Learned estimates of DFT results (not calculations).

Formula & Space group & System & Functional & Ionization potential [eV] \\
\hline
GeS$_2$ & R$\bar{3}$m, rhombohedral & (01$\bar{1}$2)-oriented surface & ML-r2SCAN+rVV10 & 6.44 \\
SnGeO4 & Cmmm & (100) surface & ML-r²SCAN & 7.82 \\
LaVO$_4$ & I4$_1$/amd, tetragonal & (100)-oriented surface & ML-r²SCAN & 7.26 \\
InF3 & C2/m & (001) surface & ML-r²SCAN & 10.11 \\